# Predictions of a model fitted to DFT for real and hypothetical materials

[ML-r2SCAN] GdLuWO6 (P2_1, No. 4) (remark: without LO-TO splitting): top optical phonon = 852 cm⁻¹
[ML-r2SCAN+rVV10] GeIr6Pb3Se4 (P4mm): shear modulus = 43 GPa
[ML-r2SCAN] Ag2GeTeS2 (C222, No. 21): electronic permittivity = 9
[ML-r2SCAN] LaNbO4 (P2_1/c, No. 14), (011) slab, from the bulk band edges: ionization potential = 7.1 eV
[ML-r2SCAN+rVV10] Ga4Br7Cl (Pnna, No. 52): hole mass = 4 m_e
[ML-RPBE] Mo3Si (Fm-3m), (110) surface: adsorption energy of C by RPBE = 1.3 eV
[ML-r2SCAN] Ge2TeS6 (P2_1/c, No. 14) (remark: without LO-TO splitting): top optical phonon = 427 cm⁻¹
[ML-PBEsol] W5V4N8 (P1): bulk modulus = 359 GPa
[ML-RPBE] Y3Pd3Zn (Cmcm, No. 63), (010) slab: adsorption energy of O by RPBE = -2.3 eV
[ML-r2SCAN+rVV10] CaY2S4 (I-4m2), (100) surface: ionization potential = 5.5 eV
[ML-RPBE] MnFe2PtN (P4mm, No. 99), (110) slab: adsorption energy of N by RPBE = -0.1 eV
[ML-r2SCAN with HSE06's shift] amorphous SiAlSrOxNy (Si:Al:Sr = 75:14:11, O:N = 60:40) (remark: a learned potential made the glass; this method failed a lab check): estimated Tauc gap = 5.3 eV
[ML-r2SCAN+rVV10] C5H9Rh3 (P2_1/c, No. 14): hole mass = 2.7 m_e
[ML-r2SCAN] RbMnCuAsTe (P3m1, No. 156): bulk modulus = 35 GPa
[ML-r2SCAN] AgCa on amorphous HfO2 (remark: a learned potential made the glass): unrelaxed work of separation = 2.4 J/m²
[ML-r2SCAN+rVV10 with HSE06 band edges] P6322 BaAl2O4(0001) on Fm-3m HgF2(111): valence offset (film less substrate) = 0.9 eV
[ML-r2SCAN+U] MgNiZrO4 (P1, No. 1), neutral vacant O site (VO), in the oxygen-rich limit: defect formation energy = 6.0 eV
[ML-HSE06] Ti2Pt2SnSi (Pm, No. 6), P atom occupying a Si lattice site (PSi) (remark: further charges may be stable): transition level above valence band (0/-1) = 1.4 eV
[ML-r2SCAN+rVV10] Mg3Bi2 (P-3m1, No. 164) (remark: without LO-TO splitting): top optical phonon = 233 cm⁻¹
[ML-r2SCAN] Pt3W/ZrO2 stack (remark: a learned potential made the glass): unrelaxed work of separation = 1.9 J/m²
[ML-r2SCAN] GaPd2Al2Bi (I4/mmm, No. 139): energy of formation = -0.5 eV per atom
[ML-r2SCAN+rVV10] amorphous Sn0.08Ge0.33Se0.35S0.24 (remark: a learned potential made the glass): formation energy = -0.2 eV/atom
[ML-r2SCAN] Bi3Lu/SiO2 stack (remark: a learned potential made the glass): unrelaxed work of separation = 0.3 J/m²
[ML-HSE06 on a learned potential's paths] Mg2TlIrPt2Au6O12 (P1, No. 1), Pt vacancy migration, ion charge: 2, path: the easiest: migration barrier = 2.4 eV